Estimates from a network trained on simulations for real and hypothetical materials (not calculations):

With ML-r²SCAN+rVV10, we obtain for monolayer SnSe2 on TiTe2 a unrelaxed work of separation of 0.25 J/m².
Calculations on 1L SnO contacted by Cu(100) with ML-r²SCAN+rVV10 yield a unrelaxed work of separation of 1.24 J/m².
With ML-r²SCAN+rVV10, we obtain for monolayer MoSSe (Se side down) on WSi2(110) a unrelaxed work of separation of 0.83 J/m².
Calculations on 1L WSSe (S side down) contacted by Cu(110) with ML-r²SCAN+rVV10 yield a unrelaxed work of separation of 1.00 J/m².
Calculations on 1L BiOI contacted by Nb₂CS₂ with ML-r²SCAN+rVV10 yield a unrelaxed work of separation of 0.26 J/m².
Calculations on 1L PtTe₂ contacted by Ti(10-10) with ML-r²SCAN+rVV10 yield a unrelaxed work of separation of 3.57 J/m².
With ML-r²SCAN+rVV10, we obtain for monolayer α-In2Se3 (tetrahedral In down) on Zr(0001) a unrelaxed work of separation of 5.83 J/m².
Calculations on 1L SnS contacted by TaSe₂ with ML-r²SCAN+rVV10 yield a unrelaxed work of separation of 0.38 J/m².